Compound & Symmetry & Case & Functional & Remark & Result \\
\hline
Ba2Ir4ZnGa3 & P-4m2 & - & ML-r2SCAN & - & shear elastic modulus 37.5 GPa \\
CsCrO2 & C2/c & - & ML-r2SCAN & - & total (electronic + ionic) dielectric constant 8.5 \\
C₁₅H₁₃IN₂OS (011̄) surface & #2 & from the bulk band edges & ML-r2SCAN & - & ionization potential 5.37 eV \\
Pd₂IrNi₂Co₄Sc & #187 & - & ML-r2SCAN & - & electron-phonon resistivity at 300 K 16.9 μΩ-cm \\
BiOBr & P4/nmm & Ni on Bi's site & ML-HSE06 & further charges may be stable & E(0/−) - E_VBM 0.45 eV \\
Y₃ErSe₃Te₃ & #199 & - & ML-r2SCAN & 4f levels left out & predicted Eg 1.68 eV \\
C₁₂H₂₈BrN & #82 & - & ML-r2SCAN & - & total (electronic + ionic) dielectric constant 4.60 \\
Ga₉In₃TaSr₅SbN₁₆ (001) surface & #129 & - & ML-r²SCAN+rVV10 & - & ionization potential 3.67 eV \\
Pd₁₂Sn₄Cu₁₂AlSr₂ & #35 & - & ML-r2SCAN & - & ħω_p 3.65 eV \\
Pd & - & Zn in dilute solid solution & ML-r2SCAN & - & heat of solution ΔH_sol from the pure element -1.49 eV \\
ordered BaSe₀.₅S₀.₅ & #141 & - & ML-r²SCAN+rVV10 & - & predicted Eg 2.40 eV \\
InAlSb2 & I-42d & Al and In on each other's sites, charge: 0 & ML-r²SCAN+rVV10 & - & energy cost of swapping two nearby atoms 0.07 eV \\
In0.3125Al0.6875N/Al0.5625Ga0.4375N on GaN(0001) & - & - & ML-HSE06 + SOC & this method failed a lab check & VBO (In₀.₃₁₂₅Al₀.₆₈₇₅N − Al₀.₅₆₂₅Ga₀.₄₃₇₅N) 0.34 eV \\
NiGeO₂ & #1 & - & ML-r²SCAN+U and HSE06 & - & total (electronic + ionic) dielectric constant 15.1 \\
ML GaS supported on WSi₂(110) & - & - & ML-r²SCAN+rVV10 & - & work of adhesion W_adh for rigid separation 0.63 J m-2 \\
orthorhombic SrSn(010)/tetragonal WSi₂(001) interface & - & - & ML-r²SCAN+rVV10 & this method failed a lab check & work of separation (WoS) 1.45 J m-2 \\
ML SnO supported on Al(100) & - & - & ML-r²SCAN+rVV10 & - & work of adhesion W_adh for rigid separation 0.51 J m-2 \\
MnWV₃ & #221 & - & ML-r2SCAN & - & shear elastic modulus 84 GPa \\
As2O2S & C2/m & at 300 K & ML-r²SCAN+rVV10 & - & phonon thermal conductivity of the isotopically pure crystal 2.13 W/mK \\
PdFeF₆ & #148 & - & ML-r²SCAN+U+rVV10 & - & shear elastic modulus 32.2 GPa \\
Au₅Cr (001) surface & #12 & - & ML-r2SCAN & - & surface energy 1.08 J m-2 \\
In0.25Ga0.75Sb/In0.4375Al0.5625As0.9375Sb0.0625 on GaSb(001) & - & - & ML-HSE06 + SOC & this method failed a lab check & VBO (In₀.₂₅Ga₀.₇₅Sb − In₀.₄₃₇₅Al₀.₅₆₂₅As₀.₉₃₇₅Sb₀.₀₆₂₅) 0.72 eV \\
TiN(001) on top of delafossite-type CuAlO₂(011̄2) & - & - & ML-r²SCAN+rVV10 & this method failed a lab check & interfacial cleavage energy 1.09 J m-2 \\
InMg₂La₈ & #12 & - & ML-r2SCAN & - & predicted Eg 0.00 eV \\